# Predictions of a model fitted to DFT for known or invented materials (not first-principles results)

ML-r2SCAN+rVV10 with HSE06 band edges run on B2Te3 in P-1, H interstitial (H_{i}) (remark: further charges may be stable) finished: transition level above valence band (0/-1) = 0.39 eV
ML-r2SCAN+rVV10 with HSE06 band edges run on AuScS2 in P2/c, substitutional Mg impurity at the Sc site (Mg_{Sc}) (remark: further charges may be stable) finished: transition level above valence band (0/-1) = 0.00 eV
ML-r2SCAN with HSE06 band edges run on TiZrO4 in Cmmm, Ti-site vacancy (V_{Ti}) (remark: further charges may be stable) finished: transition level above valence band (0/-1) = 1.06 eV
ML-DFT-HSE06 run on BaGeO3 in I4/mcm, N on O's site (remark: further charges may be stable) finished: transition level above valence band (0/-1) = 1.91 eV
ML-r2SCAN with HSE06 band edges run on La2WO6 in I41/acd, interstitial W (remark: further charges may be stable) finished: transition level above valence band (0/-1) = 4.05 eV
ML-DD-RSH-CAM run on NaAu31S16 in R-3m, S-site vacancy (V_{S}) (remark: further charges may be stable) finished: transition level above valence band (0/-1) = 2.39 eV
ML-r2SCAN+rVV10 with HSE06 band edges run on Ga2TeS4 in I4/m, substitutional F impurity at the S site (F_{S}) (remark: further charges may be stable) finished: transition level above valence band (0/-1) = 1.39 eV
ML-DFT-HSE06 run on CsKC2 in Pnma, antisite Cs on the C sublattice (Cs_{C}) (remark: further charges may be stable) finished: transition level above valence band (0/-1) = 3.31 eV
ML-DD-RSH-CAM run on NbS3 in P-1, substitutional Sb impurity at the S site (Sb_{S}) (remark: further charges may be stable) finished: transition level above valence band (0/-1) = 0.89 eV
ML-r2SCAN+rVV10 with HSE06 band edges run on GeAs4Se8 in F-43m, antisite Ge on the As sublattice (Ge_{As}) (remark: further charges may be stable) finished: transition level above valence band (0/-1) = 0.60 eV
ML-r2SCAN with HSE06 band edges run on chalcopyrite MgGeAs2, substitutional Ni impurity at the Mg site (Ni_{Mg}) (remark: further charges may be stable) finished: transition level above valence band (0/-1) = 0.89 eV
ML-r2SCAN with HSE06 band edges run on SiO2 in C222_1, substitutional N impurity at the O site (N_{O}) (remark: further charges may be stable) finished: transition level above valence band (0/-1) = 3.79 eV
ML-DFT-HSE06 run on Sr2SiO4 in P2_1/c, substitutional C impurity at the O site (C_{O}) (remark: further charges may be stable) finished: transition level above valence band (0/-1) = 3.63 eV
ML-DFT-HSE06 run on TaMo4ReS12 in P-6, Ta on S's site (remark: further charges may be stable) finished: transition level above valence band (0/-1) = 0.95 eV
ML-r2SCAN+rVV10 with HSE06 band edges run on MgAl2Se4 in R-3m, Li on Mg's site (remark: further charges may be stable) finished: transition level above valence band (0/-1) = 0.65 eV
ML-r2SCAN with HSE06 band edges run on TiSnO4 in I4_1md, substitutional N impurity at the O site (N_{O}) (remark: further charges may be stable) finished: transition level above valence band (0/-1) = 1.61 eV
ML-r2SCAN+rVV10 with HSE06 band edges run on HgCd7Te8 in F-43m, substitutional Li impurity at the Hg site (Li_{Hg}) (remark: further charges may be stable) finished: transition level above valence band (0/-1) = 0.04 eV
ML-r2SCAN with HSE06 band edges run on Cu2MnBi2S5 in Cm, antisite Mn on the Bi sublattice (Mn_{Bi}) (remark: further charges may be stable) finished: transition level above valence band (0/-1) = 0.46 eV
ML-r2SCAN+rVV10 with HSE06 band edges run on Ag3NbS4 in P-43m, substitutional Ti impurity at the Nb site (Ti_{Nb}) (remark: further charges may be stable) finished: transition level above valence band (0/-1) = 0.32 eV
ML-DFT-HSE06 run on Zr4ZnCd3Co4Ag4Te16 in P-1, Co-site vacancy (V_{Co}) (remark: further charges may be stable) finished: transition level above valence band (0/-1) = 0.29 eV
ML-r2SCAN with HSE06 band edges run on RhGeTe in Pbca, substitutional Br impurity at the Te site (Br_{Te}) (remark: further charges may be stable) finished: transition level above valence band (0/-1) = 0.63 eV
ML-r2SCAN with HSE06 band edges run on RbFeO2 in P4_2/mnm, Rb-site vacancy (V_{Rb}) (remark: further charges may be stable) finished: transition level above valence band (0/-1) = 1.08 eV
ML-r2SCAN with HSE06 band edges run on Ge3N4 in P63/m, C on N's site (remark: further charges may be stable) finished: transition level above valence band (0/-1) = 2.04 eV
ML-DFT-HSE06 run on RbZn2(HPO4)(PO4) in P-1, substitutional N impurity at the O site (N_{O}) (remark: further charges may be stable) finished: transition level above valence band (0/-1) = 2.99 eV
ML-r2SCAN with HSE06 band edges run on Zn2TeS in Cm, substitutional N impurity at the S site (N_{S}) (remark: further charges may be stable) finished: transition level above valence band (0/-1) = 0.03 eV
ML-DFT-HSE06 run on ScF3 in Pnma, S on F's site (remark: further charges may be stable) finished: transition level above valence band (0/-1) = 5.53 eV
ML-DFT-HSE06 run on HfO2 in Pbca, substitutional Nb impurity at the Hf site (Nb_{Hf}) (remark: further charges may be stable) finished: transition level above valence band (0/-1) = 4.34 eV
ML-r2SCAN with HSE06 band edges run on AlPO4 in P3_121, substitutional Ru impurity at the Al site (Ru_{Al}) (remark: further charges may be stable) finished: transition level above valence band (0/-1) = 5.44 eV
ML-DD-RSH-CAM run on NaZnP in P4/nmm, antisite P on the Na sublattice (P_{Na}) (remark: further charges may be stable) finished: transition level above valence band (0/-1) = 1.34 eV
ML-r2SCAN with HSE06 band edges run on GaAlF6 in R-3, substitutional O impurity at the F site (O_{F}) (remark: further charges may be stable) finished: transition level above valence band (0/-1) = 5.04 eV
ML-DFT-HSE06 run on orthorhombic Sc2Mo3O12, substitutional F impurity at the O site (F_{O}) (remark: further charges may be stable) finished: transition level above valence band (0/-1) = 5.16 eV
ML-DFT-HSE06 run on LaZnInGeN4 in Pmn2_1, N self-interstitial (N_{i}) (remark: further charges may be stable) finished: transition level above valence band (0/-1) = 1.74 eV